{"compound": "MoP2 (molybdenum diphosphide)", "space_group": "P6_422", "method": "ML-r2SCAN meta-GGA", "average linear thermal expansivity at T = 300 K [ppm/°C]": 6.1}
{"compound": "BaZr0.25Ti0.75O3/PbSn0.25Ti0.75O3 on CaZrO3(001)", "method": "an ML model of a dielectric-dependent hybrid + spin-orbit coupling", "remark": "this method failed a lab check", "band offset CBM(PbSn0.25Ti0.75O3) − CBM(BaZr0.25Ti0.75O3) [eV]": -0.01}